ML-r²SCAN predicts that orthorhombic BC$_{4}$KO$_{8}$ (Pnma, No. 62) has an elastic stiffness C66 of 7.5 GPa.

ML-r2SCAN+rVV10 gives triclinic B$_{22}$N$_{42}$Si$_{2}$ (P$\bar{1}$, No. 2) an elastic stiffness C66 of 88.8 GPa.

ML-r2SCAN+rVV10 and r2SCAN predicts that orthorhombic barium mercury lead selenide (BaHgPbSe$_{4}$) (Ama2, No. 40) has an elastic stiffness C66 of 13.4 GPa.

ML-r²SCAN predicts that AcScSi (P4/nmm) has an elastic stiffness C66 of 49.7 GPa.